compound	symmetry	theory	estimated band-gap energy [eV]
YScMn$_{4}$S$_{9}$	Fmmm	ML-DFT-r2SCAN	0.00